Values estimated by a neural network for possibly hypothetical materials (not first-principles results)

When NaBeMn2H2P3O12 (C2/c, monoclinic) is calculated with ML-r2SCAN+U and HSE06, the ε(0) is 7.8.
When Ba2Mg(AsO4)2 (P-1) is calculated with ML-r2SCAN+U and HSE06, the ε(0) is 9.3.
When Sc6EuBa2S4O8 (Cmcm, orthorhombic) is calculated with ML-PBE0, the ε(0) is 17.5.
We ran ML-DFT-r2SCAN on zinc metasilicate (C2/c, monoclinic) and found that its ε(0) is 8.4.
We ran ML-r2SCAN and r2SCAN+rVV10 on Sc2MnSe2S2 (P4/mmm, tetragonal) and found that its ε(0) is 22.8.
We ran ML-DFT-r2SCAN on melilite-type MgSr2Ge2O7 and found that its ε(0) is 8.9.
When H23PdC28I2N4 (P21/c, monoclinic) is calculated with ML-DFT-r2SCAN, the ε(0) is 4.64.
We ran ML-r2SCANh on Sr2Ge3O8 (P31c) and found that its ε(0) is 9.8.
When Be4As6N12O (I-43m, cubic) is calculated with ML-DFT-r2SCAN, the ε(0) is 8.4.
We ran ML-r2SCAN+rVV10 on PtAs2O6 (P-31m, trigonal) and found that its ε(0) is 11.1.
When VHfLi2NaO6 (P-1, triclinic) is calculated with ML-DFT-r2SCAN, the ε(0) is 14.4.
When MgAl3Se5 (P1) is calculated with ML-DFT-r2SCAN, the ε(0) is 7.9.
When YAl2In4Te10Au3 (P1, triclinic) is calculated with ML-r2SCAN and r2SCAN+rVV10, the ε(0) is 15.1.
When CsMgCu3O5 (P1) is calculated with ML-r2SCANh, the ε(0) is 7.8.
We ran ML-DFT-r2SCAN on AcLu7O12 (I212121, orthorhombic) and found that its ε(0) is 13.9.
We ran ML-HSEsol on ZnSr2O2Cl2 (C2/m, monoclinic) and found that its ε(0) is 10.2.
When In6Er4Sr17Te14S18 (P-3m1, trigonal) is calculated with ML-r2SCAN and r2SCAN+rVV10, the ε(0) is 11.3.
We ran ML-r2SCAN and r2SCAN+rVV10 on zirconium tungstate (P-3m1, trigonal) and found that its ε(0) is 10.3.
When MgTl2GeSe4 (C2/c, monoclinic) is calculated with ML-r2SCANh, the ε(0) is 20.6.
When IrCaBa3O6 (R-3c, rhombohedral) is calculated with ML-PBEsol+U, the ε(0) is 16.7.
When ZnHfS2O8 (C2/c) is calculated with ML-DFT-r2SCAN, the ε(0) is 11.3.
We ran ML-r2SCANh on BaSmCuS3 (Cmcm) and found that its ε(0) is 14.2.
When V2MnTe2O10 (P-1, triclinic) is calculated with ML-r2SCAN+U and HSE06, the ε(0) is 19.1.
We ran ML-r2SCAN and r2SCAN+rVV10 on SrLaAuS3 (P21/m) and found that its ε(0) is 15.8.